Estimated by a model fitted to DFT

Crystal; Symmetry; Case; Method; Remark; Result
o-HfO2; Pca21; complex of Sc occupying one Hf site and the Mn_i defect at nearest-neighbour separation; ML-estimated HSE06; shallow levels aren't counted; charge transition level (+3/+2) below the conduction band minimum 4.34 eV
rhombohedral LaAlO3; -; 1NN complex of an empty La lattice site with a single Ta atom replacing La; ML-estimated HSE06; -; binding energy when E_F lies at the conduction band's bottom -0.13 eV
MoS2; P63/mmc; migration of interstitial lutetium, bulk 2H, charge +3; estimated r2SCAN; -; energy barrier for diffusion (excluding formation) 1.46 eV
hexagonal GaN; -; I on N's site next to Ta on Ga's site; ML-predicted HSE06; -; binding energy with the Fermi level at mid-gap -1.59 eV